Machine-learning estimates, not calculations

Compound; Functional; Remark; Interface separation energy [J m-2]
I4/mcm Cr5B3(001) on Pnma La2TiO5(100); ML-r²SCAN+rVV10; this method failed a lab check: work of separation; 2.32
film of NbSb2(20-1) on HoTl(100); ML-r²SCAN+rVV10; -; 2.5
Cmcm TaB(010) on P6/mmm BaAg5(11-21); ML-r²SCAN+rVV10; -; 2.72
film of NbAs(001) on Sr2Ru3O10(10-1); ML-r²SCAN+rVV10; -; 4.6
film of Re(0001) on NiSi(011); ML-r²SCAN+rVV10; -; 4.03
film of MoP(0001) on Cu3VSe4(110); ML-r²SCAN+rVV10; this method failed a lab check: work of separation; 2.14
P4/mmm MnPt(001) on P63/mmc YSF(0001); ML-r²SCAN+rVV10; this method failed a lab check: work of separation; 0.79
film of Nb(111) on Ca4As2O(101); ML-r²SCAN+rVV10; this method failed a lab check: work of separation; 1.89
film of MnPt(101) on TaSi2(0001); ML-r²SCAN+rVV10; -; 3.93
Im-3m Na(100) on R-3c Ga2O3(0001); ML-r²SCAN+rVV10; this method failed a lab check: work of separation; 1.55
film of ScB2(0001) on Ir(110); ML-r²SCAN+rVV10; -; 5.8
film of FeRh(111) on Cr5B3(112); ML-r²SCAN+rVV10; -; 4.81